Formula; Space group; Case; Method; Remark; Result
FrEuCl₃; Pm-3m, no. 221; -; ML-r2SCAN+rVV10; without LO-TO splitting; highest Γ-point phonon frequency 232 cm^-1
LaPt₂/AlSb (110) metal-semiconductor junction; -; -; ML-r2SCAN with HSE06 band edges; this method failed a lab check; Schottky barrier Φn 0.9 eV
C₉H₁₆Cl₂NO₈Pr; P-1, no. 2; -; ML-r2SCAN+rVV10; -; me* 10 m₀
Li₂HgSnSeS₃; Cm, no. 8; (110) slab; ML-r²SCAN; -; γ_surf 0.4 J m⁻²
non-crystalline YBON (28.6 at.% Y, 18.3 at.% B, 19.1 at.% O and 34 at.% N); -; -; ML-r2SCAN+rVV10; a learned potential made the glass; density (d) 4.4 g/cm^3
Ir₁₃B₂; P-1, no. 2; (111) slab; ML-RPBE; -; γ_surf 1.9 J m⁻²
amorphous Si79Mg21 oxynitride with 80% N; -; -; ML-r2SCAN+rVV10; a learned potential made the glass; density (d) 2.9 g/cm^3
orthorhombic SnS (100)/cubic InSb (110); -; -; ML-r2SCAN+rVV10 with HSE06 band edges; -; valence band discontinuity ΔEv (positive if higher in SnS) -0.3 eV